* amorphous Ti61Hf25La14 oxide: ML-r²SCAN with HSE06's shift (remark: a learned potential made the glass; this method failed a lab check) estimated Tauc gap 4.22 eV
* amorphous Ta₀.₄₈Ti₀.₄₂La₀.₁O₂.₁₉: ML-r²SCAN with HSE06's shift (remark: a learned potential made the glass; this method failed a lab check) estimated Tauc gap 4.30 eV
* amorphous K₀.₃₇La₀.₃₁Hf₀.₂₃Ti₀.₀₉O₁.₂₉: ML-r²SCAN with HSE06's shift (remark: a learned potential made the glass; this method failed a lab check) estimated Tauc gap 4.72 eV
* amorphous Bi60Zr23Ti17 oxide: ML-r²SCAN with HSE06's shift (remark: a learned potential made the glass; this method failed a lab check) estimated Tauc gap 3.48 eV
* amorphous HfSiOxNy (Hf:Si = 72:28, O:N = 77:23): ML-r²SCAN with HSE06's shift (remark: a learned potential made the glass; this method failed a lab check) estimated Tauc gap 4.18 eV
* amorphous Sb24Sn9Se67: ML-r²SCAN with HSE06's shift (remark: a learned potential made the glass; this method failed a lab check) estimated Tauc gap 1.18 eV
* amorphous Al74Ge26 oxide: ML-r²SCAN with HSE06's shift (remark: a learned potential made the glass; this method failed a lab check) estimated Tauc gap 4.74 eV
* amorphous Te40Ge25P35: ML-r²SCAN with HSE06's shift (remark: a learned potential made the glass; this method failed a lab check) estimated Tauc gap 0.48 eV
* amorphous Y₀.₄₇Hf₀.₃₁Lu₀.₂₂O₁.₆₅₅: ML-r²SCAN with HSE06's shift (remark: a learned potential made the glass; this method failed a lab check) estimated Tauc gap 5.40 eV
* amorphous SiAlBOxNy (Si:Al:B = 79:17:4, O:N = 40:60): ML-r²SCAN with HSE06's shift (remark: a learned potential made the glass; this method failed a lab check) estimated Tauc gap 5.00 eV
* amorphous Si43B37Al16Cu4 oxide: ML-r²SCAN with HSE06's shift (remark: a learned potential made the glass; this method failed a lab check) estimated Tauc gap 6.07 eV
* amorphous Zr₀.₈₃Te₀.₁₇O₂: ML-r²SCAN with HSE06's shift (remark: a learned potential made the glass; this method failed a lab check) estimated Tauc gap 4.31 eV
* amorphous Zr₀.₄₃Al₀.₂₅Te₀.₁Se₀.₂₂: ML-r²SCAN with HSE06's shift (remark: a learned potential made the glass; this method failed a lab check) estimated Tauc gap 2.38 eV
* amorphous Al₀.₈₁Zr₀.₁₉O₁.₅₉₅: ML-r²SCAN with HSE06's shift (remark: a learned potential made the glass; this method failed a lab check) estimated Tauc gap 5.59 eV
* amorphous Zr₀.₇₅Ba₀.₁₄Ti₀.₁₁O₁.₈₆: ML-r²SCAN with HSE06's shift (remark: a learned potential made the glass; this method failed a lab check) estimated Tauc gap 4.70 eV
* amorphous Ge₀.₂₉Sb₀.₀₄Se₀.₆₇: ML-r²SCAN with HSE06's shift (remark: a learned potential made the glass; this method failed a lab check) estimated Tauc gap 1.62 eV
* amorphous Si₀.₆P₀.₃₁Hf₀.₀₉O₂.₁₅₅: ML-r²SCAN with HSE06's shift (remark: a learned potential made the glass; this method failed a lab check) estimated Tauc gap 6.78 eV
* amorphous Hf₀.₅₇B₀.₃₄Ta₀.₀₉O₁.₈₇₅: ML-r²SCAN with HSE06's shift (remark: a learned potential made the glass; this method failed a lab check) estimated Tauc gap 5.26 eV
* amorphous As₀.₆₆Se₀.₀₆S₀.₂₈: ML-r²SCAN with HSE06's shift (remark: a learned potential made the glass; this method failed a lab check) estimated Tauc gap 1.31 eV
* amorphous Sn₀.₅₈W₀.₁₉Mg₀.₁₇Ge₀.₀₆O₂.₀₂: ML-r²SCAN with HSE06's shift (remark: a learned potential made the glass; this method failed a lab check) estimated Tauc gap 3.53 eV
* amorphous SiBAlOxNy (Si:B:Al = 66:22:12, O:N = 77:23): ML-r²SCAN with HSE06's shift (remark: a learned potential made the glass; this method failed a lab check) estimated Tauc gap 5.78 eV
* amorphous Al37Ti28Zr23Hf12 oxide: ML-r²SCAN with HSE06's shift (remark: a learned potential made the glass; this method failed a lab check) estimated Tauc gap 4.37 eV
* amorphous AlPOxNy (Al:P = 53:47, O:N = 75:25): ML-r²SCAN with HSE06's shift (remark: a learned potential made the glass; this method failed a lab check) estimated Tauc gap 5.73 eV
* amorphous SiTiOxNy (Si:Ti = 60:40, O:N = 65:35): ML-r²SCAN with HSE06's shift (remark: a learned potential made the glass; this method failed a lab check) estimated Tauc gap 3.50 eV
* amorphous Al₀.₃₈Hf₀.₃₈Zr₀.₂₄O₁.₈₁: ML-r²SCAN with HSE06's shift (remark: a learned potential made the glass; this method failed a lab check) estimated Tauc gap 5.44 eV
* amorphous P–Te (75 at.% P and 25 at.% Te): ML-r²SCAN with HSE06's shift (remark: a learned potential made the glass; this method failed a lab check) estimated Tauc gap 0.88 eV
* amorphous Hf₀.₃₈Al₀.₃₄Y₀.₁₆Sn₀.₁₂O₁.₇₅: ML-r²SCAN with HSE06's shift (remark: a learned potential made the glass; this method failed a lab check) estimated Tauc gap 4.97 eV
* amorphous Fe48Ge29Si23 oxide: ML-r²SCAN with HSE06's shift (remark: a learned potential made the glass; this method failed a lab check) estimated Tauc gap 4.45 eV
* amorphous Sn₀.₁Si₀.₁₈Se₀.₇₂: ML-r²SCAN with HSE06's shift (remark: a learned potential made the glass; this method failed a lab check) estimated Tauc gap 1.44 eV
* amorphous 42.1La<sub>2</sub>O<sub>3</sub>–23.1Ta<sub>2</sub>O<sub>5</sub>–26.4SiO<sub>2</sub>–8.3HfO<sub>2</sub> (mol%): ML-r²SCAN with HSE06's shift (remark: a learned potential made the glass; this method failed a lab check) estimated Tauc gap 5.26 eV
* amorphous Al₀.₈Y₀.₂O₁.₅: ML-r²SCAN with HSE06's shift (remark: a learned potential made the glass; this method failed a lab check) estimated Tauc gap 5.81 eV
* amorphous SiMgOxNy (Si:Mg = 52:48, O:N = 57:43): ML-r²SCAN with HSE06's shift (remark: a learned potential made the glass; this method failed a lab check) estimated Tauc gap 4.76 eV